# Estimates from a network trained on simulations for possibly hypothetical materials (not first-principles results)

cobalt tin telluride (CoSn4Te8) in R-3m was studied in ML-r²SCAN+rVV10, where its mean sound speed equals 2.0 km/s.
Within ML-r2SCAN, CaY2Sn2 intermetallic in P4/mbm is found to have a mean sound speed of 3.1 km/s.
Ir5O9 in P-1 was studied in ML-r2SCAN, where its mean sound speed equals 3.2 km/s.
Ca2FeO3I in P1 was studied in ML-r²SCAN+U+rVV10, where its mean sound speed equals 2.8 km/s.
Within ML-r²SCAN+rVV10, SrZn2SiSn2As6 in I-4 is found to have a mean sound speed of 2.5 km/s.
Within ML-r2SCAN, Sc3GeAg2Al3 in P-62m is found to have a mean sound speed of 3.7 km/s.
Ti6Cu9Si5Pt10 in I4/mmm was studied in ML-r2SCAN, where its mean sound speed equals 2.8 km/s.
Within ML-r2SCAN, Gd2RuB6 in Pbam is found to have a mean sound speed of 5.2 km/s.
Within ML-r2SCAN, Sc5Ru4Fe in Amm2 is found to have a mean sound speed of 3.1 km/s.
Pd5Au2Zn intermetallic in I4/mmm was studied in ML-r2SCAN, where its mean sound speed equals 2.0 km/s.
Within ML-r2SCAN, Ti4W5Re3Au3 intermetallic in I4mm is found to have a mean sound speed of 2.9 km/s.
Sr3La3In8Sn7Pt2 in C2/m was studied in ML-r²SCAN+rVV10, where its mean sound speed equals 2.2 km/s.